Note: every value here is a machine-learned estimate of the named method's result; none was calculated or measured. Some random noise has been added.

For the Eb (isolated defects minus complex) for neutral defects for a Pt–vacancy defect pair (PtAl–VAl) in wurtzite AlN, the estimated DFT-HSE06 value is about 1.61 eV.
We report the estimated DFT-HSE06 Eb (positive = bound) for neutral pair from neutral constituents for an In vacancy complexed with a vanadium interstitial in zinc-blende indium monophosphide (F-43m) as about 4.7 eV.
Estimated DFT-HSE06 | the Sc<sub>i</sub>-v<sub>O</sub> complex in sinoite (N<sub>2</sub>OSi<sub>2</sub>) | pair binding energy (positive = bound) for neutral pair from neutral constituents | 2.4 eV
The entry for a vacancy of In next to P on In's site in bixbyite In2O3 (Ia-3) records the estimated DFT-HSE06 Eb (neutral defects, positive means attraction) as 4.02 eV.
The entry for a Be–vacancy defect pair (BeTi–VTi) in anatase TiO2 (I4_1/amd) records the estimated DFT-HSE06 complex binding energy (isolated defects minus complex) for neutral pair from neutral constituents as -0.3 eV.
